Estimated by a model fitted to DFT

Q: What does estimated r2SCAN+rVV10 give for hexagonal WN(0001)/cubic V₃Ge(110)?
A: The work of separation is 6.8 J/m².

Task: estimate the estimated r2SCAN+rVV10 result for cubic Pd₃Sn(110)/tetragonal TiAl(101).
Answer: work of separation 3.7 J/m²

Q: What does estimated r2SCAN+rVV10 give for Fm-3m Au(100) on I-43d Y2C3(100)?
A: The work of separation is 2.5 J/m².

Task: estimate the estimated r2SCAN+rVV10 result for P4mm BaTiO3(100) on P-43m Cu3TaS4(100).
Answer: work of separation 1.1 J/m²

Q: What does estimated r2SCAN+rVV10 give for hexagonal Sc₅Ge₃(101̄1)/bcc Nb(110)?
A: The work of separation is 2.9 J/m².

Task: estimate the estimated r2SCAN+rVV10 result for fcc Rh(110)/orthorhombic Y₄C₅(010).
Answer: work of separation 4.7 J/m²

Q: What does estimated r2SCAN+rVV10 give for P4/nmm ZrSiS(001) on R-3 ZnTiO3(10-14) (remark: this method failed a lab check: work of separation)?
A: The work of separation is 0.3 J/m².

Task: estimate the estimated r2SCAN+rVV10 result for L12 VIr₃(110)/cubic ZnS(110) (remark: this method failed a lab check: work of separation).
Answer: work of separation 2.4 J/m²

Q: What does estimated r2SCAN+rVV10 give for trigonal CaO₂H₂(0001)/rhombohedral RbTmO₂(0001)?
A: The work of separation is 0.3 J/m².

Task: estimate the estimated r2SCAN+rVV10 result for cubic SrF₂(111)/cubic LiCl(100).
Answer: work of separation 0.5 J/m²

Q: What does estimated r2SCAN+rVV10 give for Fm-3m CoSi2(110) on P63/mmc Dy(10-10)?
A: The work of separation is 3.8 J/m².

Task: estimate the estimated r2SCAN+rVV10 result for Ir(111) on top of BeO(101̄0) (wurtzite structure) (remark: this method failed a lab check: a work of adhesion's change between two substrates).
Answer: work of separation 0.8 J/m²

Q: What does estimated r2SCAN+rVV10 give for rutile RuO₂(110)/hexagonal C(0001)?
A: The work of separation is 0.4 J/m².

Q: What does estimated r2SCAN+rVV10 give for Pm-3m FeRh(111) on Im-3m Mo(100)?
A: The work of separation is 5 J/m².

Task: estimate the estimated r2SCAN+rVV10 result for tetragonal BaO₂(001)/scheelite-type SrZnF₄(001).
Answer: work of separation 0.8 J/m²

Q: What does estimated r2SCAN+rVV10 give for P63/mmc TaS2(0001) on P6/mmm SrPd5(11-21)?
A: The work of separation is 1.8 J/m².